At the ML-r²SCAN level, Pd<sub>3</sub>Rh<sub>5</sub> (space group Cmmm) shows a predicted VBM–CBM gap of 0.00 eV. According to ML-r2SCAN+rVV10, AsBaKS<sub>4</sub> (space group P2<sub>1</sub>/m) has a predicted VBM–CBM gap of 2.25 eV. According to ML-r²SCAN, Ba<sub>5</sub>Zn<sub>8</sub> (space group I-43m) has an incompressibility of 28.1 GPa. At the ML-r²SCAN level, a neutral magnesium vacancy in AgMg<sub>4</sub>Y<sub>5</sub> (space group P4/mmm) (Mg-rich limit) shows a formation energy of 1.38 eV. According to ML-r²SCAN, SmGa2Si2 (space group I4/mmm) has an electron-phonon resistivity at 300 K of 20.7 μΩ·cm. At the ML-r2SCAN+rVV10 level, fcc Cu(111)/skutterudite IrAs<sub>3</sub>(100) (remark: this method failed a lab check) shows an interface separation energy of 2.15 J/m2. At the ML-r2SCAN, quasi-harmonic to first order level, IrNiW<sub>2</sub> (space group Fm-3m) shows a r2SCAN-calculated average linear thermal expansivity at T = 300 K of 6.9 ppm/°C. At the ML-r²SCAN level, amorphous In<sub>2</sub>O<sub>3</sub>-SiO<sub>2</sub>-Ga<sub>2</sub>O<sub>3</sub> (26.1 mol% SiO<sub>2</sub> and 5.2 mol% Ga<sub>2</sub>O<sub>3</sub>, balance In<sub>2</sub>O<sub>3</sub>) (remark: a learned potential made the glass) shows an ε(0) of 14.1. At the ML-r2SCAN+rVV10 level, PdRb<sub>2</sub>S<sub>2</sub> (space group Immm) shows a modulus of elasticity in shear of 19.3 GPa. According to ML-r²SCAN, CaLi<sub>2</sub>S<sub>4</sub>Si (space group I-42m) has a m<sub>e</sub>* of 0.49 mₑ. At the ML-r2SCAN+rVV10 with HSE06 band edges level, a marcasite-type CuSe<sub>2</sub>(010) contact to rhombohedral MoS<sub>2</sub>(0001) (remark: this method failed a lab check) shows a barrier height Φ<sub>Bn</sub> of 0.87 eV. At the ML-r2SCAN+rVV10 with HSE06 band edges level, Cc Cu2SiS3(010) on Fm-3m MgO(100) shows a band offset VBM(Cu<sub>2</sub>SiS<sub>3</sub>) − VBM(MgO) of 1.49 eV. At the ML-r²SCAN level, BiMn<sub>5</sub>Sc (space group P4/mmm) shows an incompressibility of 61 GPa. At the ML-HSE level, Br<sub>38</sub>Cs<sub>5</sub>Ge<sub>6</sub>Mo<sub>4</sub>V<sub>3</sub> (space group P-3) shows a predicted VBM–CBM gap of 1.96 eV. At the ML-r2SCAN+rVV10 with HSE06 band edges level, the scheelite-type ZrGeO<sub>4</sub>(103)/trigonal SiO<sub>2</sub>(01-11) interface, fit 2 shows a band offset VBM(ZrGeO<sub>4</sub>) − VBM(SiO<sub>2</sub>) of 0.38 eV. At the ML-r²SCAN level, Fe3CoIr2 (space group P-3m1) shows an incompressibility of 229 GPa.